Estimates for ideal, clean interfaces

Calculations on fcc cobalt (100)/trigonal Co₂AlSi₂ (011̄1) with estimated r2SCAN+rVV10 yield a work of separation W_sep of 3.57 J/m2.
With estimated r2SCAN+rVV10, we obtain for cubic MgPd (100)/β-Ba₂TiO₄ (101̄) (remark: this method failed a lab check: work of separation) a work of separation W_sep of 1.15 J/m2.
With estimated r2SCAN+rVV10, we obtain for I4/mcm Nb5Si3(110) on F-43m ZnTe(110) (remark: this method failed a lab check: work of separation) a work of separation W_sep of 2.06 J/m2.
Calculations on tetragonal dicobalt boride (101)/rhombohedral zinc hexafluorostannate (011̄2) with estimated r2SCAN+rVV10 (remark: this method failed a lab check: work of separation) yield a work of separation W_sep of 0.75 J/m2.
With estimated r2SCAN+rVV10, we obtain for cubic tantalum nitride (100)/antiperovskite Ti₃InN (100) a work of separation W_sep of 3.29 J/m2.
Calculations on the interface between palladium (001) and platinum silicide (111) (MnP structure) with estimated r2SCAN+rVV10 (remark: this method has passed no lab check, and failed one on pairs that react) yield a work of separation W_sep of 3.68 J/m2.
Calculations on tetragonal Zr₃Si (100)/cubic zirconium carbide (100) with estimated r2SCAN+rVV10 yield a work of separation W_sep of 2.71 J/m2.
With estimated r2SCAN+rVV10, we obtain for tetragonal copper dialuminide (211)/hexagonal hafnium diboride (0001) a work of separation W_sep of 4.19 J/m2.
With estimated r2SCAN+rVV10, we obtain for hexagonal beryllium (0001)/orthorhombic FeAl₃Si₂ (001) a work of separation W_sep of 2.32 J/m2.
With estimated r2SCAN+rVV10, we obtain for P4/mmm TiAlN2(110) [rock salt (100)] on Pm-3m SrMg(100) a work of separation W_sep of 1.3 J/m2.
Calculations on tetragonal cadmium tin arsenide (110)/skutterudite iridium triarsenide (110) with estimated r2SCAN+rVV10 yield a work of separation W_sep of 1.61 J/m2.
Calculations on fcc gold (110)/cubic silicon (100) with estimated r2SCAN+rVV10 (remark: this method failed a lab check: work of separation) yield a work of separation W_sep of 2.44 J/m2.